Estimates only: a machine-learned model predicted what each named method would give, and no value below is a calculation or measurement. Some random noise has been added.

For interstitial Mo next to interstitial Nb in cubic Y2O3 (Ia-3), surrogate DFT-HSE06 gives the E_b (neutral defects, > 0 is attractive) as 0.9 eV.
[surrogate DFT-r2SCAN] The segregation energy (minimum dopant energy over interface sites minus its energy within the semiconductor) for indium on the Si sublattice placed at the Ti$_{2}$In$_{5}$ (relaxed from COD 7222709)-on-SiGe(001) interface (remark: an idealized interface) is -1.12 eV.
For interstitial oxygen bound to a cluster of two Be substituted next to a vacancy in diamond cubic Si (Fd-3m), surrogate DFT-HSE06 gives the trap binding energy (last interstitial only, all species neutral, positive if trapped) as about 2.42 eV.
With the surrogate DFT-r2SCAN functional, the relaxed interfacial work of separation for Os(0001) on BeO(11$\bar{2}$0) with 8.6e14 atoms/cm² of chlorine trapped beneath the film (remark: not checked against measurements) works out to 0.2 J/m2.
The surrogate DFT-r2SCAN result for the bulk-to-interface transfer energy (dopant energy at the best interface site minus that in the semiconductor) of substitutional aluminum on the Si site in the interfacial region of ZrCr$_{2}$/Si(001) (remark: an idealized interface) is -1.18 eV.
Q: What is the surrogate DFT-r2SCAN interface segregation energy (referenced to the dopant inside the semiconductor, negative if the best interface site attracts it) for the Mn_i defect located at the Si(001)/amorphous ScTaO$_{4}$ boundary (remark: an idealized interface; a learned potential made the glass)? A: about 0.04 eV.
Q: What is the surrogate DFT-r2SCAN film-substrate work of separation (including relaxation, with the impurity remaining on the surface where it is more stable) for a film of Cu(111) on Ni$_{2}$Si(210) with oxygen at 0.36 monolayer coverage at the interface (remark: not checked against measurements)? A: 1.32 J/m2.
Property: trap binding energy (last interstitial only, all species neutral, positive if trapped); system: one tantalum atom in an interstitial position trapped by the vacancy-centred Sn3V cluster in diamond-cubic Ge (Fd-3m); surrogate DFT-HSE06 value: 2.5 eV.
In the surrogate DFT-HSE06 description of B on Sr's site next to Sn on Sr's site in tetragonal SrTiO3 (I4/mcm), the binding energy (positive if they attract) (between neutral defects) is about 0.5 eV.
